Machine-learning estimates, not calculations

formula & symmetry & system & functional & remark & result \\
\hline
β-Si3N4 & - & Sn on the Si sublattice paired with the Na_Si substitutional defect at nearest-neighbour distance & ML-estimated HSE06 & shallow levels aren't counted & thermodynamic charge transition level (-1/-2) from the valence band 2.28 eV \\
polar orthorhombic HfO2 & Pca21 & Ta on Hf's site next to interstitial C & ML-estimated HSE06 & shallow levels aren't counted & transition level above valence band (-1/-2) 5 eV \\
zinc-blende ZnTe & - & Sb replacing a Zn atom paired with a vacant Zn site & ML-estimated HSE06 & - & neutral binding energy 1.46 eV \\
cubic diamond (C) & - & first-neighbour pair formed by a single K interstitial and As at a site normally held by C & ML-HSE06 & - & binding energy at E_F = the conduction band's bottom 1.61 eV \\
zinc-blende GaAs & - & complex of cadmium at a gallium site and oxygen on the arsenic site & ML-estimated HSE06 & - & E_B (neutral) 2.06 eV \\
wurtzite AlN & - & Fe replacing an Al atom next to S on the N site & ML-HSE06 & shallow levels aren't counted & +1/0 thermodynamic level (from VBM) 2.45 eV \\
diamond-cubic Ge & Fd-3m & Cl_Ge-H_i pair & ML-predicted HSE06 & - & complex binding energy for total charge +2 1.84 eV \\
β-Ga2O3 & C2/m & nearest-neighbor pair of Zn at a Ga site and substitutional B on the Ga sublattice & estimated HSE06 & - & reaction energy gain for B_Ga(+1) + Zn_Ga(+1) → B_Ga–Zn_Ga(+2) 0.23 eV \\
4H-SiC & - & nearest-neighbor pair of nitrogen replacing a carbon atom and a Bi_C substitution & ML-estimated HSE06 & - & reaction energy gain for Bi_C(+1) + N_C(+1) → Bi_C–N_C(+2) -0.14 eV \\
HfZrO4 & Pc & K substituting for Zr in the first coordination shell of a single La atom replacing Zr, an ordered alloy & surrogate HSE06 & shallow levels aren't counted & distance of the +2/+1 level below the conduction band 5.01 eV \\
bixbyite In2O3 & Ia-3 & one Sr atom in place of a host In atom adjacent to the Mg_In substitutional defect & ML-estimated HSE06 & - & equilibrium binding energy at mid-gap -0.14 eV \\
BN & - & mobile interstitial Co, q = +2, zinc-blende & ML-predicted HSE06 & - & migration energy 1.85 eV \\
wurtzite GaN & P63mc & nearest-neighbour pair of substitutional Zn on the Ga site and an extra Cu atom between lattice sites & ML-predicted HSE06 & - & binding energy with the Fermi level at mid-gap 0.93 eV \\
3C-GaP & - & defect pair of vanadium in an interstitial position and a substitutional Sr impurity at the Ga site & surrogate hybrid DFT (HSE06) & - & complex binding energy for (Sr$_{Ga}$-vanadium$_{i}$)$^{×}$ from Sr$_{Ga}$′ + vanadium$_{i}^{•}$ (positive if bound) 0.76 eV \\
Si & Fd-3m & manganese migration by the interstitial mechanism, diamond-cubic, charge +2 & ML-predicted HSE06 & - & energy barrier for diffusion (excluding formation) 0.75 eV \\
bulk 2H-WS2 & - & Te-on-S substitution paired with As occupying one W site at nearest-neighbour distance & estimated HSE06 & - & complex binding energy with E_F at mid-gap 0.1 eV \\
TaC & Fm-3m & Zn hopping via vacancies, rock-salt, on Ta's site, paired with a vacancy of Ta & ML-r2SCAN & - & migration barrier 4.38 eV \\
C-type Sc2O3 & - & substitutional lithium on the scandium sublattice beside a F_O substitution & estimated HSE06 & - & binding energy (positive if they attract) (F_O(+1) + Li_Sc(0) → F_O–Li_Sc(+1)) 0.56 eV \\
alpha-Al2O3 & R-3c & As_O-Te_O pair & surrogate HSE06 & shallow levels aren't counted & transition level for +3/+2 relative to the VBM 1.74 eV \\
zinc-blende ZnSe & F-43m & 1NN complex of the Sn-on-Zn substitution with a single Se vacancy & surrogate HSE06 & shallow levels aren't counted & 0/-1 thermodynamic level (from VBM) 2.37 eV \\
α-quartz SiO2 & - & first-neighbour pair formed by the Ba-on-Si substitution and one F atom in an interstitial position & ML-HSE06 & shallow levels aren't counted & E(-2/-3) − E_VBM 4.37 eV \\
wurtzite BeO & - & vacancy left by a missing Be atom with Re at a site normally held by Be as its nearest neighbour & ML-predicted HSE06 & - & neutral-state association energy 8.85 eV \\
monoclinic ZrO2 & P21/c & F at an O site paired with a N atom at an interstitial site & estimated HSE06 & - & binding energy of the complex formed via F_O(+1) + N_i(-2) → F_O–N_i(-1) 0.85 eV \\
SiGe, ordered as zinc blende (the real alloy is random) & - & I substituting for Ge adjacent to the B-on-Si substitution & ML-HSE06 & - & neutral binding energy 1.83 eV \\
CuAu-I ordered InGaAs2 & - & Ca substituting for Ga directly beside one C atom in an interstitial position, an ordered alloy & surrogate HSE06 & shallow levels aren't counted & thermodynamic charge transition level (+1/-1) from the valence band 0.58 eV \\
rutile GeO2 & - & N(i) in charge state 0 & ML-estimated HSE06 & - & energy barrier for diffusion (excluding formation) 1.4 eV \\
rutile TiO2 & - & Cr_i interstitial beside Mg substituting for Ti & ML-estimated HSE06 & shallow levels aren't counted & ε(+3/+2) − E_V 0.3 eV \\
MgO & Fm-3m & Ca_Mg-Ti_Mg complex & ML-HSE06 & shallow levels aren't counted & transition level above valence band (+1/0) 4.89 eV \\
InGaZnO4 & P2/m & Fe-on-Zn substitution as a nearest neighbour of one Al atom in place of a host In atom, an ordered alloy & estimated HSE06 & - & binding energy in the neutral charge state 0.05 eV \\
AlAs & - & W in interstitial configuration carrying total charge +2, zinc-blende & surrogate r2SCAN & - & diffusion barrier 1.45 eV \\